trigonal Ti6O(10-10)/orthorhombic Sr3Sn2O7(100) contact by ML-r2SCAN+rVV10 with HSE06 band edges (remark: this method failed a lab check) => Schottky barrier to the conduction band -0.23 eV
monoclinic MoO2(10-1)/tetragonal CaHI(001) contact by ML-r2SCAN+rVV10 with HSE06 band edges (remark: this method failed a lab check) => Schottky barrier to the conduction band 2.73 eV
MAX-phase Ti2AlN(0001)/cubic LuNiSb(110) contact by ML-r2SCAN+rVV10 with HSE06 band edges (remark: this method failed a lab check) => Schottky barrier to the conduction band 0.16 eV
NaTl-type LiGa(100)/cubic Ge(100) contact by ML-r2SCAN+rVV10 with HSE06 band edges (remark: this method failed a lab check) => Schottky barrier to the conduction band 0.59 eV